ML-DFT (r2SCAN) gives Li4CrP4H6Ir2 in P-4, no. 81 (at 300 K) a lattice thermal conductivity without isotope scattering of 3.4 W m-1 K-1. ML-r2SCAN+rVV10 gives Ce2H2TeSe in P-3m1 (at 300 K) a lattice thermal conductivity without isotope scattering of 6.5 W m-1 K-1. ML-r2SCAN+rVV10 gives InBS3 in P21/c an isotopically pure average lattice thermal conductivity at 300 K (r2SCAN, BTE) of 1.12 W m-1 K-1. ML-r2SCAN+rVV10 gives Ca3MgIn3B3Se13 in Pm an isotopically pure average lattice thermal conductivity at 300 K (r2SCAN, BTE) of 0.63 W m-1 K-1.